Estimates for ideal, clean interfaces

Im-3m Cs(100) on R-3m NaRhO2(10-14); ML-estimated r2SCAN+rVV10 (remark: this method failed a lab check: work of separation); work of separation 0.63 J/m²
Mg(0001) on B-ended TiB2(0001) (aluminium diboride structure); ML-estimated r2SCAN+rVV10 (remark: this method has passed no lab check, and failed one on pairs that react); work of separation 3.72 J/m²
Heusler Co2MnSn(100) on orthorhombic PtGe2(110); ML-estimated r2SCAN+rVV10; work of separation 3.37 J/m²
cubic ScB12(110) on c-BN(110); ML-estimated r2SCAN+rVV10 (remark: this method failed a lab check: work of separation); work of separation 2.15 J/m²
cubic LaMg(100) on orthorhombic Ir3Si4(100); ML-estimated r2SCAN+rVV10; work of separation 2.92 J/m²
orthorhombic SrRuO3(100) on cubic PbTe(110); ML-estimated r2SCAN+rVV10 (remark: this method failed a lab check: work of separation); work of separation 0.87 J/m²
Pnnm PtGe2(010) on I4/mmm Mn2Au(110); ML-estimated r2SCAN+rVV10; work of separation 2.21 J/m²
cubic Ni3Ge(100) on orthorhombic TiSi(210); ML-estimated r2SCAN+rVV10; work of separation 4.92 J/m²